Approximate values from a learned model for possibly hypothetical materials.

| Formula | Symmetry | Case | Method | Remark | Result |
|---|---|---|---|---|---|
| Sr2FeTaO6 | Cm | (11-3) surface | ML-r2SCAN meta-GGA | - | surface energy per unit area 1.27 J m⁻² |
| SrLa2Al2O7 | I4/mmm | Sb on O's site | ML-r2SCAN with HSE06 band edges | further charges may be stable | transition level ε(0/-) measured from the VBM 2.99 eV |
| hexagonal BN(0001)/rhombohedral ScAlCO(01-12) interface | - | - | ML-r2SCAN+rVV10 with HSE06 band edges | - | valence band lineup (BN measured from ScAlCO) -3.46 eV |
| monoclinic Mn3Al2Ga2Bi2O12(102) | P2 | - | ML-r2SCAN+U | - | ionization energy 4.75 eV |